Predictions of a model fitted to DFT for real and hypothetical materials (not first-principles results).

[ML-HSE06 + spin-orbit coupling] InxAl1−xP (x = 0.75)/In0.125Al0.625Ga0.25As0.375Sb0.625 grown on InP(001) (remark: this method failed a lab check): VBM of In0.75Al0.25P relative to In0.125Al0.625Ga0.25As0.375Sb0.625 = -0.83 eV
[ML-HSE06 + spin-orbit coupling] In0.625Ga0.375P0.75Sb0.25/GaAs1−xSbx (x = 0.3125) grown on GaAs(001) (remark: this method failed a lab check): VBM of In0.625Ga0.375P0.75Sb0.25 relative to GaAs0.6875Sb0.3125 = -0.18 eV
[ML-HSE06 + spin-orbit coupling] Si1−xGex (x = 0.5)/InxAl1−xP (x = 0.75) grown on Si(110) (remark: this method failed a lab check): VBM of Si0.5Ge0.5 relative to In0.75Al0.25P = 0.48 eV
[ML-HSE06 + spin-orbit coupling] In0.3125Al0.6875As/Al0.5Ga0.5As0.8125Sb0.1875 on GaAs(001) (remark: this method failed a lab check): VBM of In0.3125Al0.6875As relative to Al0.5Ga0.5As0.8125Sb0.1875 = -0.32 eV
[ML-HSE06 + spin-orbit coupling] Si0.0625Ge0.9375/Si on Si0.15625Ge0.84375(001) (remark: this method failed a lab check): VBM of Si0.0625Ge0.9375 relative to Si = 0.54 eV
[ML-HSE06 + spin-orbit coupling] InP1−xSbx (x = 0.5)/InxAl1−xAs (x = 0.4375) grown on AlAs0.25Sb0.75(001) (remark: this method failed a lab check): VBM of InP0.5Sb0.5 relative to In0.4375Al0.5625As = 0.52 eV
[ML-HSE06 + spin-orbit coupling] InxAl1−xAs (x = 0.8125)/Zn0.375Mg0.625Se0.375Te0.625 grown on GaSb(110) (remark: this method failed a lab check): VBM of In0.8125Al0.1875As relative to Zn0.375Mg0.625Se0.375Te0.625 = 0.72 eV
[ML-HSE06 + spin-orbit coupling] Al0.1875Ga0.8125As/In0.375Ga0.625As on GaAs(001) (remark: this method failed a lab check): VBM of Al0.1875Ga0.8125As relative to In0.375Ga0.625As = -0.26 eV
[ML-HSE06 + spin-orbit coupling] Zn0.9375Cd0.0625S0.6875Te0.3125/InxAl1−xAs (x = 0.1875) grown on In0.9625Ga0.0375P(110) (remark: this method failed a lab check): VBM of Zn0.9375Cd0.0625S0.6875Te0.3125 relative to In0.1875Al0.8125As = -0.20 eV
[ML-HSE06 + spin-orbit coupling] InP/GaAs1−xSbx (x = 0.3125) grown on GaSb(001) (remark: this method failed a lab check): VBM of InP relative to GaAs0.6875Sb0.3125 = -0.68 eV
[ML-HSE06 + spin-orbit coupling] ZnTe/Cd0.625Mg0.375Se0.9375Te0.0625 grown on CdTe(001) (remark: this method failed a lab check): VBM of ZnTe relative to Cd0.625Mg0.375Se0.9375Te0.0625 = 0.80 eV
[ML-HSE06 + spin-orbit coupling] Cd0.75Mg0.25S0.3125Se0.625Te0.0625/AlxGa1−xSb (x = 0.875) grown on Al0.875Ga0.125Sb(001) (remark: this method failed a lab check): VBM of Cd0.75Mg0.25S0.3125Se0.625Te0.0625 relative to Al0.875Ga0.125Sb = -1.29 eV
[ML-HSE06 + spin-orbit coupling] AlxGa1−xAs (x = 0.0625)/GaAs1−xPx (x = 0.3125) grown on Ge(110) (remark: this method failed a lab check): VBM of Al0.0625Ga0.9375As relative to GaAs0.6875P0.3125 = 0.06 eV
[ML-HSE06 + spin-orbit coupling] GaAs1−xSbx (x = 0.375)/HgxMg1−xS (x = 0.0625) grown on GaAs(001) (remark: this method failed a lab check): VBM of GaAs0.625Sb0.375 relative to Hg0.0625Mg0.9375S = 2.54 eV
[ML-HSE06 + spin-orbit coupling] InxAl1−xP (x = 0.3125)/ZnS0.3125Se0.5Te0.1875 grown on GaAs(001) (remark: this method failed a lab check): VBM of In0.3125Al0.6875P relative to ZnS0.3125Se0.5Te0.1875 = -0.07 eV
[ML-HSE06 + spin-orbit coupling] In0.125Al0.125Ga0.75Sb/Zn0.1875Cd0.125Mg0.6875Se grown on InAs0.5Sb0.5(001) (remark: this method failed a lab check): VBM of In0.125Al0.125Ga0.75Sb relative to Zn0.1875Cd0.125Mg0.6875Se = 1.78 eV
[ML-HSE06 + spin-orbit coupling] In0.75Al0.0625Ga0.1875P/AlAs1−xPx (x = 0.25) grown on In0.3125Ga0.6875As(001) (remark: this method failed a lab check): VBM of In0.75Al0.0625Ga0.1875P relative to AlAs0.75P0.25 = 0.03 eV
[ML-HSE06 + spin-orbit coupling] Si1−xGex (x = 0.40625)/Ge1−xSnx (x = 0.125) grown on InP(110) (remark: this method failed a lab check): VBM of Si0.59375Ge0.40625 relative to Ge0.875Sn0.125 = -0.34 eV
[ML-HSE06 + spin-orbit coupling] Hg0.1875Mg0.8125S/Ge on Ge(110) (remark: this method failed a lab check): VBM of Hg0.1875Mg0.8125S relative to Ge = -2.35 eV
[ML-HSE06 + spin-orbit coupling] GaSb/In0.9375Ga0.0625As0.875Sb0.125 grown on MgTe(001) (remark: this method failed a lab check): VBM of GaSb relative to In0.9375Ga0.0625As0.875Sb0.125 = 0.36 eV
[ML-HSE06 + spin-orbit coupling] AlAs1−xSbx (x = 0.5625)/Hg0.3125Zn0.6875Se0.6875Te0.3125 grown on In0.5Al0.5P(001) (remark: this method failed a lab check): VBM of AlAs0.4375Sb0.5625 relative to Hg0.3125Zn0.6875Se0.6875Te0.3125 = 0.39 eV
[ML-HSE06 + spin-orbit coupling] InxGa1−xAs (x = 0.4375)/InxAl1−xN (x = 0.375) grown on GaN(0001) (remark: this method failed a lab check): VBM of In0.4375Ga0.5625As relative to In0.375Al0.625N = 1.02 eV
[ML-HSE06 + spin-orbit coupling] AlAs/InxAl1−xP (x = 0.75) grown on InP(110) (remark: this method failed a lab check): VBM of AlAs relative to In0.75Al0.25P = 0.13 eV
[ML-HSE06 + spin-orbit coupling] Si1−xGex (x = 0.90625)/AlAs1−xPx (x = 0.5625) grown on GaAs(001) (remark: this method failed a lab check): VBM of Si0.09375Ge0.90625 relative to AlAs0.4375P0.5625 = 1.35 eV
[ML-HSE06 + spin-orbit coupling] AlAs0.8125P0.1875/In0.5Ga0.5As0.125P0.875 on ZnS0.4375Se0.5625(110) (remark: this method failed a lab check): VBM of AlAs0.8125P0.1875 relative to In0.5Ga0.5As0.125P0.875 = -0.31 eV
[ML-HSE06 + spin-orbit coupling] Al0.625Ga0.375As0.125Sb0.875/InAs0.75P0.25 on InP(110) (remark: this method failed a lab check): VBM of Al0.625Ga0.375As0.125Sb0.875 relative to InAs0.75P0.25 = 0.50 eV
[ML-HSE06 + spin-orbit coupling] AlN/CdO on GaN(0001) (remark: this method failed a lab check): VBM of AlN relative to CdO = -0.89 eV
[ML-HSE06 + spin-orbit coupling] GaAs/Ga0.4375Al0.5625As0.375P0.625 on GaP(001) (remark: this method failed a lab check): VBM of GaAs relative to Ga0.4375Al0.5625As0.375P0.625 = 0.75 eV
[ML-HSE06 + spin-orbit coupling] GaAs1−xPx (x = 0.25)/Si1−xSnx (x = 0.125) grown on Si0.4375Ge0.5625(001) (remark: this method failed a lab check): VBM of GaAs0.75P0.25 relative to Si0.875Sn0.125 = -0.14 eV
[ML-HSE06 + spin-orbit coupling] In0.5625Ga0.4375P/Al0.4375Ga0.5625As on AlAs0.9375Sb0.0625(001) (remark: this method failed a lab check): VBM of In0.5625Ga0.4375P relative to Al0.4375Ga0.5625As = -0.22 eV
[ML-HSE06 + spin-orbit coupling] In0.1875Ga0.8125As0.3125Sb0.6875/GaAs1−xSbx (x = 0.125) grown on InP(001) (remark: this method failed a lab check): VBM of In0.1875Ga0.8125As0.3125Sb0.6875 relative to GaAs0.875Sb0.125 = 0.39 eV
[ML-HSE06 + spin-orbit coupling] GaAs1−xPx (x = 0.3125)/Al0.3125Ga0.6875As0.9375Sb0.0625 grown on Al0.3125Ga0.6875As(001) (remark: this method failed a lab check): VBM of GaAs0.6875P0.3125 relative to Al0.3125Ga0.6875As0.9375Sb0.0625 = -0.03 eV